Learned estimates of DFT results for known or invented materials (not calculations):

## C12H12Bi2O4 [Pm]
ML-r²SCAN+rVV10 results
electron effective mass: 1.9 electron masses

## Ta–Te–Se glass (62 at.% Ta, 22 at.% Te and 16 at.% Se)
ML-r²SCAN results
remark: a learned potential made the glass
static dielectric constant: 19